| compound | symmetry | functional | imaginary dielectric function ε2 (interband only) at 2 eV |
|---|---|---|---|
| NbSc2Ta | No. 123 | ML-r2SCAN | 17.8 |
| C2O2Ru6Sn | No. 63 | ML-r2SCAN | 22.6 |
| AgMo5Sn3 | No. 193 | ML-r2SCAN | 19.7 |
| GaLa2Zn2 | No. 71 | ML-r2SCAN | 22.4 |